According to ML-r²SCAN, orthorhombic NaMgCl<sub>3</sub> (space group Pnma) has an ε<sub>elec</sub> from r2SCAN of 2.74.
According to ML-HSE, orthorhombic GeSiSe<sub>4</sub> (space group P222<sub>1</sub>) has an electronic contribution to the dielectric constant of 5.98.
According to ML-r²SCAN, orthorhombic LiGe<sub>3</sub>N<sub>4</sub> (space group Aea2) has an electronic contribution to the dielectric constant of 4.86.
At the ML-r²SCAN level, monoclinic Ca<sub>3</sub>MgTe<sub>4</sub>O<sub>16</sub> (space group P2) shows an ε<sub>elec</sub> from r2SCAN of 3.35.
At the ML-r²SCANh level, orthorhombic Zn<sub>2</sub>HfO<sub>4</sub> (space group Pbca) shows an electronic contribution to the dielectric constant of 3.98.
According to ML-r²SCAN0, orthorhombic dicalcium silicate (space group Pnma) has an electronic contribution to the dielectric constant of 2.64.
According to ML-HSE, monoclinic K<sub>3</sub>MnF<sub>7</sub> (space group Cm) has an electronic contribution to the dielectric constant of 2.10.
At the ML-HSE level, trigonal Hf<sub>2</sub>N<sub>2</sub>Se (space group P-3m1) shows an electronic contribution to the dielectric constant of 8.01.
According to ML-r²SCAN+U and HSE06, monoclinic Sr<sub>2</sub>Ti<sub>3</sub>MnCr<sub>4</sub>O<sub>18</sub> (space group P2<sub>1</sub>/c) has an electronic contribution to the dielectric constant of 5.81.
According to ML-r²SCAN+U and HSE06, monoclinic Ce<sub>3</sub>YMo<sub>4</sub>O<sub>16</sub> (space group P2<sub>1</sub>) has an electronic contribution to the dielectric constant of 5.36.
According to ML-HSE06, on the structure from r²SCAN+rVV10, triclinic magnesium titanate (space group P-1) has an optical dielectric constant ε<sub>∞</sub> calculated with HSE06 of 3.36.
According to ML-HSE, monoclinic Ta<sub>2</sub>GeO<sub>7</sub> (space group P2/c) has an electronic contribution to the dielectric constant of 4.32.
At the ML-HSE level, orthorhombic Cs<sub>2</sub>FeF<sub>5</sub> (space group Immm) shows an electronic contribution to the dielectric constant of 2.28.
At the ML-r²SCAN level, orthorhombic MgSiGeO<sub>5</sub> (space group Pnna) shows an ε<sub>elec</sub> from r2SCAN of 2.96.
According to ML-HSE06+D3, cubic beryllium sulfide (space group F-43m) has an electronic contribution to the dielectric constant of 4.83.
At the ML-r²SCAN level, ScCr2GaO6 (space group P-1) shows an electronic contribution to the dielectric constant of 4.96.
At the ML-r²SCAN level, orthorhombic barium selenite (space group Pnn2) shows an ε<sub>elec</sub> from r2SCAN of 3.24.
According to ML-r²SCAN and HSE06, tetragonal Te(SnF<sub>4</sub>)F (space group P4/n) has an electronic contribution to the dielectric constant of 3.10.
According to ML-r²SCAN+U and HSE06, monoclinic C<sub>12</sub>H<sub>15</sub>NO (space group P2<sub>1</sub>) has an electronic contribution to the dielectric constant of 2.70.
According to ML-HSE, CoInF6 (space group P-1) has an electronic contribution to the dielectric constant of 2.47.
According to ML-r²SCAN, trigonal Li<sub>2</sub>SO<sub>3</sub> (space group P-3m1) has an electronic contribution to the dielectric constant of 2.62.
According to ML-r²SCAN and r²SCAN+rVV10, In2HfGeTe6 (space group P-3) has an electronic contribution to the dielectric constant of 12.9.
At the ML-r²SCAN level, orthorhombic Mg<sub>3</sub>Zn<sub>3</sub>Cd<sub>2</sub>Te<sub>8</sub> (space group Pmn2<sub>1</sub>) shows an ε<sub>elec</sub> from r2SCAN of 6.46.
According to ML-r²SCAN, triclinic TiHf<sub>4</sub>O<sub>10</sub> (space group P-1) has an electronic contribution to the dielectric constant of 4.98.